Surrogate-model predictions

formula; functional; remark; work of separation [J/m²]
C2/c LiTa3O8(110) on Fm-3m Rb2PbCl6(110); surrogate r2SCAN+rVV10; -; 0.3
cubic Pt (111)/orthorhombic Rb2ZnCl4 (011) stack; surrogate r2SCAN+rVV10; this method failed a lab check: work of separation; 0.5